Y$_5$Cr$_3$SiW$_3$ (Immm, No. 71) by ML-DFT (r2SCAN) → Poisson ratio 0.276
PbNaPO$_4$ (Pna2$_1$, No. 33) by ML-DFT (r2SCAN) → Debye temperature T$_D$ 292 K
CuSmSi (P6$_3$/mmc, No. 194) by ML-DFT (r2SCAN) → 11 component of the elastic stiffness tensor in Voigt notation 200 GPa
CoTaO4 (I41md) by ML-r2SCAN+U shifted to the HSE06 gap → refractive index n$_c$ at 589 nm 2.53